Q: What does ML-r2SCAN give for amorphous Y59Hf41 oxynitride with 9% N (remark: a learned potential made the glass)?
A: The static relative permittivity is 19.7.

Q: What does ML-r2SCAN give for La–Al–Hf–Zr–O glass (13.5 at.% La, 10.8 at.% Al, 10.1 at.% Hf, 3 at.% Zr and 62.6 at.% O) (remark: a learned potential made the glass)?
A: The static relative permittivity is 18.9.

Q: What does ML-r2SCAN give for Na–Mg–B–O glass (35.2 at.% Na, 17.9 at.% Mg, 4.6 at.% B and 42.4 at.% O) (remark: a learned potential made the glass)?
A: The static relative permittivity is 8.4.

Task: estimate the ML-r2SCAN result for Al–Ti–Nb–O glass (22.1 at.% Al, 9 at.% Ti, 5.1 at.% Nb and 63.8 at.% O) (remark: a learned potential made the glass).
Answer: static relative permittivity 14.8

Task: estimate the ML-r2SCAN result for GeSiSbSe glass (atomic ratio Ge:Si:Sb:Se = 18:13:19:50) (remark: a learned potential made the glass).
Answer: static relative permittivity 15.0

Task: estimate the ML-r2SCAN result for amorphous As10Se64Te26 (remark: a learned potential made the glass).
Answer: static relative permittivity 16.7

Task: estimate the ML-r2SCAN result for amorphous In61P32Al7 oxide (remark: a learned potential made the glass).
Answer: static relative permittivity 11.2

Task: estimate the ML-r2SCAN result for Si–Nb–O glass (31.8 at.% Si, 1.3 at.% Nb and 66.9 at.% O) (remark: a learned potential made the glass).
Answer: static relative permittivity 3.92

Task: estimate the ML-r2SCAN result for Ge–Al–O–N glass (33.1 at.% Ge, 9.3 at.% Al, 12.1 at.% O and 45.5 at.% N) (remark: a learned potential made the glass).
Answer: static relative permittivity 10.3

Task: estimate the ML-r2SCAN result for Mg–Si–Sc–O–N glass (26.2 at.% Mg, 13.3 at.% Si, 4.9 at.% Sc, 46.7 at.% O and 8.9 at.% N) (remark: a learned potential made the glass).
Answer: static relative permittivity 10.1

Q: What does ML-r2SCAN give for amorphous Sn51S36Se13 (remark: a learned potential made the glass)?
A: The static relative permittivity is 27.6.

Task: estimate the ML-r2SCAN result for Al–Y–Sc–O glass (36.4 at.% Al, 2 at.% Y, 1.6 at.% Sc and 60 at.% O) (remark: a learned potential made the glass).
Answer: static relative permittivity 9.4

Q: What does ML-r2SCAN give for amorphous Co80Al13Zn7 oxide (remark: a learned potential made the glass)?
A: The static relative permittivity is 12.7.

Task: estimate the ML-r2SCAN result for Si–Al–O–N glass (27.2 at.% Si, 11.1 at.% Al, 43.2 at.% O and 18.5 at.% N) (remark: a learned potential made the glass).
Answer: static relative permittivity 6.39

Q: What does ML-r2SCAN give for La–W–O glass (19.4 at.% La, 12.9 at.% W and 67.7 at.% O) (remark: a learned potential made the glass)?
A: The static relative permittivity is 17.7.

Q: What does ML-r2SCAN give for amorphous Hf56Ta33Y11 oxide (remark: a learned potential made the glass)?
A: The static relative permittivity is 19.1.